Estimated by a model fitted to DFT

{"formula": "α-quartz SiO2", "case": "one B atom in place of a host Si atom as a nearest neighbour of As occupying one Si site", "xc": "ML-predicted HSE06", "binding energy evaluated at the conduction band's bottom [eV]": -0.58}
{"formula": "α-Al2O3", "case": "Cu replacing an Al atom beside B at an Al site", "xc": "surrogate HSE06", "reaction energy gain for B_Al(0) + Cu_Al(-1) → B_Al–Cu_Al(-1) [eV]": 0.49}
{"formula": "diamond cubic Si", "sg": "Fd-3m", "case": "substitutional C on the Si sublattice next to an extra, interstitial Mn atom", "xc": "ML-estimated HSE06", "binding energy (positive if they attract) (C_Si(0) + Mn_i(+1) → C_Si–Mn_i(+1)) [eV]": 0.07}
{"formula": "m-HfO2", "case": "complex of substitutional Ca on the Hf sublattice and a Be interstitial", "xc": "estimated HSE06", "binding energy (positive if they attract) (Fermi level at the host's own trapped hole's level) [eV]": 0.34}
{"formula": "TiO2", "sg": "I41/amd", "case": "As migration by the interstitial mechanism, anatase, charge -1", "xc": "estimated r2SCAN", "kinetic barrier to long-range diffusion [eV]": 1.02}
{"formula": "ZrO2", "sg": "P42/nmc", "case": "Ti interstitial [+4], tetragonal", "xc": "estimated r2SCAN", "energy barrier for diffusion (excluding formation) [eV]": 2.5}
{"formula": "4H-SiC", "case": "B-on-C substitution next to a single F atom replacing C", "xc": "ML-estimated HSE06", "binding energy (positive if they attract) (Fermi level at the valence band's top) [eV]": 0.9}
{"formula": "β-Ga2O3", "case": "complex of sulfur at an oxygen site and a Te_O substitution", "xc": "ML-predicted HSE06", "binding energy, neutral complex from neutral partners [eV]": 0.2}
{"formula": "wurtzite GaN", "case": "Fe(i)(+3)", "xc": "ML-estimated r2SCAN", "migration barrier [eV]": 1.47}
{"formula": "Ge", "case": "0 state of vacancy-mediated Si_Ge (V_Ge partner), diamond-cubic", "xc": "ML-predicted HSE06", "migration barrier [eV]": 1.07}
{"formula": "β-Si3N4", "case": "La at a Si site next to an extra, interstitial Mn atom", "xc": "ML-predicted HSE06", "E_B (neutral) [eV]": 3.07}
{"formula": "HfSiO4", "sg": "I41/amd", "case": "vacancy-mediated Se diffusion, zircon-type, on O's site, paired with a vacancy of O, charge 0", "xc": "estimated HSE06", "rate-limiting migration barrier [eV]": 4.24}
{"formula": "α-quartz GeO2", "case": "La on Ge's site next to Mg on Ge's site", "xc": "estimated HSE06", "pair binding energy (La_Ge(0) + Mg_Ge(0) → La_Ge–Mg_Ge(0)) [eV]": 2.36}
{"formula": "tetragonal SrTiO3", "case": "complex of a single Sr vacancy and Si at a site normally held by O at nearest-neighbour separation", "xc": "ML-estimated HSE06", "reaction energy gain for Si_O(+4) + v_Sr(-2) → Si_O–v_Sr(+2) [eV]": 1.87}
{"formula": "zinc-blende GaSb", "case": "Sb_i defect with an interstitial Mn atom as its nearest neighbour", "xc": "ML-estimated HSE06", "remark": "shallow levels aren't counted", "ε(+1/0) above the valence band maximum [eV]": 0.38}